Surrogate-model predictions

YF3 (Pnma), migration of interstitial hafnium, orthorhombic, charge +2 by ML-estimated r2SCAN -> migration enthalpy 1.76 eV
rutile TiO<sub>2</sub> (P4<sub>2</sub>/mnm), defect pair of the vanadium interstitial and O-site C by estimated DFT-HSE06 (remark: shallow levels aren't counted) -> (5+/3+) thermodynamic transition level below the conduction band edge 0.99 eV
zinc-blende GaP (F-43m), Br-on-P substitution as a nearest neighbour of the In-on-Ga substitution by ML-estimated HSE06 -> binding energy (positive if they attract) (Br_P(0) + In_Ga(0) → Br_P–In_Ga(0)) 0.28 eV
zinc-blende BAs, interstitially diffusing Ag in charge state 0 by ML-r2SCAN -> hopping barrier for long-range diffusion 0.94 eV